ML estimates for real and hypothetical materials (not simulated directly)

We ran ML-r²SCAN on Sc4Ni3Cu (P4/mmm) and found that its Poisson ratio is 0.313.
When the (11-1) surface of TaIrO5 (C2/c) is calculated with ML-r²SCAN+U, the filled surface states above valence top is 0.179 eV.
When Cs3CaCd2F9 (P-3m1) is calculated with ML-r²SCAN, the hole density of states mass is 10.0 m_e.
When stannite-type Ag2ZnGeSe4 is calculated with ML-r²SCAN+rVV10, the vibrational free energy (100 K) is 16.4 meV/atom.
When Ba2La2CoW2O12 (Cc) is calculated with ML-r²SCAN+U, the volume is 13.8 Å³/atom.
We ran ML-r²SCAN+rVV10 on Tl3PbBr5 (P212121) and found that its distance to the next conduction band is 0.00 eV.
When LiThNSe (R32) (300 K) is calculated with ML-r²SCAN, the lattice thermal conductivity in 100 nm grains is 3.49 W/(m K).
When Sn5Zn3 (P63/mcm) is calculated with ML-r²SCAN, the universal anisotropy index is 1.06.